Properties predicted by machine learning (not simulated directly):

According to ML-DD-RSH-CAM, oxygen incorporated on the phosphorus sublattice (OP) in AsP5 [Cm] (remark: further charges may be stable) has a (0/−1) level relative to the valence band maximum of 0.22 eV.
At the ML-HSE06 level, nickel incorporated on the magnesium sublattice (NiMg) in Cu2MgSiTeSe3 [Cm] (remark: further charges may be stable) shows a (0/−1) level relative to the valence band maximum of 0.91 eV.
According to ML-HSE06, As on Se's site in ScAsSe3 [P21/m] (remark: further charges may be stable) has a (0/−1) level relative to the valence band maximum of 0.31 eV.
At the ML-HSE06 level, a missing lithium atom (VLi) in Li8Zr4AsN7 [P3m1] (remark: further charges may be stable) shows a (0/−1) level relative to the valence band maximum of 0.06 eV.
At the ML-HSE06 level, interstitial O in LaBS3O12 [C2/c] (remark: further charges may be stable) shows a (0/−1) level relative to the valence band maximum of 3.41 eV.
At the ML-r2SCAN with HSE06 band edges level, a missing hafnium atom (VHf) in CdPdHf2O7 [Cmcm] (remark: further charges may be stable) shows a (0/−1) level relative to the valence band maximum of 1.03 eV.
At the ML-HSE06 level, carbon incorporated on the oxygen sublattice (CO) in xenotime TbPO4 (remark: further charges may be stable; 4f levels left out) shows a (0/−1) level relative to the valence band maximum of 4.23 eV.
According to ML-r2SCAN, nickel incorporated on the lanthanum sublattice (NiLa) in La2O3 [R-3c] (remark: further charges may be stable) has a (0/−1) level relative to the valence band maximum of 1.65 eV.
According to ML-r2SCAN with HSE06 band edges, chlorine incorporated on the oxygen sublattice (ClO) in La2Ag2O2TeSe [P4mm] (remark: further charges may be stable) has a (0/−1) level relative to the valence band maximum of 2.16 eV.
At the ML-HSE06 level, iron incorporated on the zirconium sublattice (FeZr) in ZrOS [P213] (remark: further charges may be stable) shows a (0/−1) level relative to the valence band maximum of 0.26 eV.
According to ML-HSE06, B on C's site in InAlCO [P63mc] (remark: further charges may be stable) has a (0/−1) level relative to the valence band maximum of 1.05 eV.
At the ML-DD-RSH-CAM level, iron incorporated on the lithium sublattice (FeLi) in LiSbS2 [R-3] (remark: further charges may be stable) shows a (0/−1) level relative to the valence band maximum of 2.66 eV.
According to ML-r2SCAN+rVV10 with HSE06 band edges, sulfur incorporated on the fluorine sublattice (SF) in BrF5 [P-1] (remark: further charges may be stable) has a (0/−1) level relative to the valence band maximum of 3.87 eV.
At the ML-r2SCAN+rVV10 with HSE06 band edges level, nickel incorporated on the strontium sublattice (NiSr) in SrS [Fm-3m] (remark: further charges may be stable) shows a (0/−1) level relative to the valence band maximum of 2.25 eV.
According to ML-r2SCAN with HSE06 band edges, a bismuth-on-praseodymium antisite (BiPr) in LaPr2BiO4I4 [P4mm] (remark: further charges may be stable; 4f levels left out) has a (0/−1) level relative to the valence band maximum of 2.96 eV.
At the ML-r2SCAN+rVV10 with HSE06 band edges level, nitrogen incorporated on the tellurium sublattice (NTe) in ordered ZnTe0.5Se0.5 [P3m1] (remark: further charges may be stable) shows a (0/−1) level relative to the valence band maximum of 0.06 eV.
At the ML-r2SCAN with HSE06 band edges level, a missing tantalum atom (VTa) in BaBi2Ta2O9 [Cmc21] (remark: further charges may be stable) shows a (0/−1) level relative to the valence band maximum of 1.26 eV.
According to ML-r2SCAN with HSE06 band edges, Mg on Er's site in NaErS2 [R-3m] (remark: further charges may be stable; 4f levels left out) has a (0/−1) level relative to the valence band maximum of 0.45 eV.
According to ML-r2SCAN with HSE06 band edges, Mg on Ga's site in Rb7GaP8O24 [P1] (remark: further charges may be stable) has a (0/−1) level relative to the valence band maximum of 2.19 eV.
At the ML-HSE06 level, magnesium incorporated on the gallium sublattice (MgGa) in ordered Ga0.5Al1.5O3 [P-1] (remark: further charges may be stable) shows a (0/−1) level relative to the valence band maximum of 0.96 eV.
According to ML-r2SCAN with HSE06 band edges, chlorine incorporated on the oxygen sublattice (ClO) in Li3AsO4 [Pmn21] (remark: further charges may be stable) has a (0/−1) level relative to the valence band maximum of 4.31 eV.
At the ML-DD-RSH-CAM level, W on Zn's site in AgZnGaS3 [P3m1] (remark: further charges may be stable) shows a (0/−1) level relative to the valence band maximum of 1.93 eV.
According to ML-r2SCAN with HSE06 band edges, hydrogen in an interstitial position (H_i) in BaMgGe [Pnma] (remark: further charges may be stable) has a (0/−1) level relative to the valence band maximum of 0.10 eV.
At the ML-r2SCAN with HSE06 band edges level, a nickel-on-aluminum antisite (NiAl) in NiAl2S4 [Fd-3m] (remark: further charges may be stable) shows a (0/−1) level relative to the valence band maximum of 0.86 eV.
At the ML-DD-RSH-CAM level, carbon incorporated on the nitrogen sublattice (CN) in Ca4MgSi2N6 [Fddd] (remark: further charges may be stable) shows a (0/−1) level relative to the valence band maximum of 1.69 eV.
At the ML-HSE06 level, C on O's site in Sr6Y2Al4O15 [P2/c] (remark: further charges may be stable) shows a (0/−1) level relative to the valence band maximum of 3.23 eV.
According to ML-r2SCAN+rVV10 with HSE06 band edges, iron incorporated on the indium sublattice (FeIn) in ordered In0.5Al0.5Sb [I-42d] (remark: further charges may be stable) has a (0/−1) level relative to the valence band maximum of 0.43 eV.
According to ML-r2SCAN with HSE06 band edges, palladium incorporated on the tungsten sublattice (PdW) in Ba2SrWO6 [C2/m] (remark: further charges may be stable) has a (0/−1) level relative to the valence band maximum of 1.44 eV.
According to ML-HSE06, carbon incorporated on the nitrogen sublattice (CN) in Y4InN5 [I4/m] (remark: further charges may be stable) has a (0/−1) level relative to the valence band maximum of 0.79 eV.
According to ML-r2SCAN with HSE06 band edges, oxygen incorporated on the fluorine sublattice (OF) in Ba2ZnF6 [I4/mmm] (remark: further charges may be stable) has a (0/−1) level relative to the valence band maximum of 2.52 eV.
According to ML-HSE06, carbon incorporated on the oxygen sublattice (CO) in CsAgO [I4/mmm] (remark: further charges may be stable) has a (0/−1) level relative to the valence band maximum of 2.48 eV.
According to ML-HSE06, iron incorporated on the magnesium sublattice (FeMg) in MgTi2O2(PO4)2 [P21/c] (remark: further charges may be stable) has a (0/−1) level relative to the valence band maximum of 4.81 eV.